Estimates for ideal, clean interfaces

{"compound": "film of perovskite LaLuO₃ (100) on cubic Na₂Se (110)", "method": "estimated r2SCAN+rVV10", "work of separation [J m⁻²]": 0.8}
{"compound": "film of hexagonal Sc₅Ge₃ (10-10) on cubic Ir (100)", "method": "estimated r2SCAN+rVV10", "work of separation [J m⁻²]": 5.2}
{"compound": "Pbam PbZrO3(011) on I41/amd YPO4(100)", "method": "estimated r2SCAN+rVV10", "work of separation [J m⁻²]": 0.9}
{"compound": "film of tetragonal Ta₂Si (112) on hexagonal Tb (0001)", "method": "estimated r2SCAN+rVV10", "work of separation [J m⁻²]": 3.5}
{"compound": "Pt(001) on V-ended V2AlC(0001) (211 MAX structure)", "method": "estimated r2SCAN+rVV10", "remark": "this method has passed no lab check, and failed one on pairs that react", "work of separation [J m⁻²]": 6.1}
{"compound": "film of monoclinic CoGe (001) on hexagonal Ta₄AlC₃ (0001)", "method": "estimated r2SCAN+rVV10", "work of separation [J m⁻²]": 4.3}
{"compound": "film of hexagonal Hf₅Si₃ (10-10) on cubic RhSi (100)", "method": "estimated r2SCAN+rVV10", "work of separation [J m⁻²]": 4}
{"compound": "film of hexagonal Ru (0001) on cubic LaMg (111)", "method": "estimated r2SCAN+rVV10", "work of separation [J m⁻²]": 3.1}